ML estimates for possibly hypothetical materials

Mg3Sc4Zn3Ru2 (C2) was studied in ML-r²SCAN, where its resistivity at 300 K equals 48 μΩ cm.
Al1 F6 Na1 Rb2 (Fm-3m, cubic) was studied in ML-r²SCAN, where its mean electron mass equals 0.50 electron masses.
Mn3 O14 P4 (P1, triclinic) was studied in ML-r2SCAN+U, where its energy of formation equals -2.34 eV per atom.
Within ML-r²SCAN, a (10-10)-oriented Ge1 Ho3 Na1 S7 surface (P63, hexagonal) (remark: 4f levels left out) is found to have an ionization potential of 5.32 eV.
crystalline MoTiN2 on amorphous ZrO2 with 4.5 O/nm² between them was studied in ML-r²SCAN (remark: a learned potential made the glass; this method failed a lab check), where its effective work function equals 5.01 eV.
ordered In2Se1.5S1.5 (P3m1, trigonal) was studied in ML-HSE06, where its predicted band gap equals 1.27 eV.
The Si self-interstitial (Si_i) in As3 S3 Sb1 Si1 Zn4 (Cmc21, orthorhombic) (at the allowed chemical potentials that minimize its formation energy) was studied in ML-r2SCAN with HSE06 band edges (remark: further charges may be stable), where its formation energy with Fermi level in mid gap equals 3.24 eV.
the Si(111)–LaPt5 interface, with Ca segregation was studied in ML-r2SCAN with HSE06 band edges (remark: this method failed a lab check), where its electron barrier equals 0.63 eV.
The (011) surface plane of SnS (tin monosulfide) (Ibam, orthorhombic) was studied in ML-r²SCAN, where its ionization potential equals 4.88 eV.
Ga2 Mo4 O15 (P21/c, monoclinic) was studied in ML-r2SCAN+U, where its bulk modulus equals 34.4 GPa.
a cubic AgSbF6(110)/thortveitite-type In2Si2O7(010) heterostructure was studied in ML-r2SCAN+rVV10 with HSE06 band edges, where its valence offset (film less substrate) equals 0.26 eV.
Hg1 P1 (R-3m, rhombohedral) was studied in ML-r²SCAN, where its electronic permittivity equals 15.7.